W17AlSi36 (P4/mmm) / ML-r2SCAN / G-modulus 197 GPa
Li$_2$NiAlCrO$_5$ (R3m) / ML-r2SCAN+U / G-modulus 102 GPa
RhPdGe$_4$ (P4/mmm) / ML-r2SCAN / G-modulus 21.7 GPa
YTeF (P$\bar{6}$m2) / ML-r2SCAN / G-modulus 40.9 GPa
Ba$_4$LuFe$_3$O$_{12}$ (P$\bar{1}$) / ML-r2SCAN+U / G-modulus 56 GPa
ZnIn$_2$Se$_4$ (Pnma) / ML-r2SCAN / G-modulus 24.6 GPa
Ni(BrO$_3$)$_2$ (P2$_1$) / ML-r2SCAN+U / G-modulus 19.9 GPa
Cd12Si9Ge3Bi8O48 (P21/c) / ML-r2SCAN+U / G-modulus 40.4 GPa
HoAl6Zn2Ga3 (Pm-3m) / ML-r2SCAN / G-modulus 30.0 GPa
NiPt$_5$Zn$_6$ (P2/m) / ML-r2SCAN / G-modulus 71 GPa
Rh$_6$SnSb (Fm$\bar{3}$m) / ML-r2SCAN / G-modulus 102 GPa
SnBSe$_3$ (P1) / ML-r2SCAN+rVV10 / G-modulus 12.6 GPa
In27Bi25O (P1) / ML-r2SCAN+rVV10 / G-modulus 13.0 GPa
RbAgSnBi2 (P-62m) / ML-r2SCAN+rVV10 / G-modulus 10.8 GPa
Mo$_3$ReC$_4$ (P$\bar{6}$m2) / ML-r2SCAN / G-modulus 249 GPa
Ba3PtC (Pmm2) / ML-r2SCAN+rVV10 / G-modulus 8.9 GPa